Estimated by a model fitted to DFT

At the estimated r²SCAN+rVV10 level, cubic SrPd₂(110) on top of cubic HoTl(110) shows a work of separation of 2.65 J m-2.
According to estimated r²SCAN+rVV10, cubic KMgF₃(100) on top of orthorhombic Bi₂SiO₅(100) has a work of separation of 1.04 J m-2.
According to estimated r²SCAN+rVV10, cubic RbF(100) on top of ε-GaSe(0001) has a work of separation of 0.17 J m-2.
According to estimated r²SCAN+rVV10, WC-type ZrTe(101̄0) on top of L12 VRh₃(100) has a work of separation of 2.33 J m-2.
According to estimated r²SCAN+rVV10, tetragonal MoSi₂(110) on top of tetragonal Tb₂O₂Te(101) (remark: this method failed a lab check: work of separation) has a work of separation of 1.27 J m-2.
According to estimated r²SCAN+rVV10, rhombohedral NiS(101̄1) on top of cubic ScPt₃(100) has a work of separation of 2.69 J m-2.
According to estimated r²SCAN+rVV10, WC-type MoP(101̄1) on top of orthorhombic YSi(010) has a work of separation of 3.08 J m-2.
At the estimated r²SCAN+rVV10 level, L12 CuAu₃(100) on top of cubic Ca(100) shows a work of separation of 3.01 J m-2.
At the estimated r²SCAN+rVV10 level, Ba(110) on SrF₂(111) (remark: this method failed a lab check: a work of adhesion's change between two substrates) shows a work of separation of 0.37 J m-2.
At the estimated r²SCAN+rVV10 level, cubic SrMg(110) on top of hexagonal MoSe₂(0001) (remark: this method failed a lab check: work of separation) shows a work of separation of 0.88 J m-2.
According to estimated r²SCAN+rVV10, α-W(110) on top of tetragonal WO₃(001) (remark: this method failed a lab check: work of separation) has a work of separation of 1.54 J m-2.
At the estimated r²SCAN+rVV10 level, hexagonal Cd(101̄0) on top of orthorhombic BaTiO₃(010) (remark: this method failed a lab check: work of separation) shows a work of separation of 0.68 J m-2.